Learned estimates of DFT results for materials that may not exist (not first-principles results):

an ML model of the study of adsorption in HSE06 (starting from r²SCAN's structures) run on orthorhombic Cu2CTe3 in No. 44, (100) surface finished: adsorption energy of COOH by HSE06 = -0.4 eV
ML-HSE06 hybrid DFT run on OsSbSe in P21/c finished: electronic permittivity = 15
ML-r2SCAN meta-GGA run on orthorhombic AgZnInTe3 (silver zinc indium telluride) in No. 20, (301) surface finished: surface energy = 0.3 J/m2
ML-r²SCAN+rVV10 with HSE06 band edges run on Pnma LaRhO3(001) on I4/mmm Ca4Sb2O(001) finished: valence offset (film less substrate) = -1.3 eV
ML-r2SCAN meta-GGA run on amorphous Fe61Ni11Zr20Ta8 (remark: a learned potential made the glass) finished: density = 8.5 g/cm³
ML-r²SCAN+rVV10 run on orthorhombic HfLaSbO5 in No. 29 finished: predicted band gap = 2.8 eV
ML-r2SCAN meta-GGA run on tetragonal Ba3MnS5 (barium manganese sulfide) in No. 140, (001) surface finished: ionization energy = 4.2 eV
ML-r2SCAN meta-GGA run on monoclinic W5Mn2C7 (tungsten manganese carbide) in No. 5, neutral C vacancy, C-rich finished: defect formation energy = 0.8 eV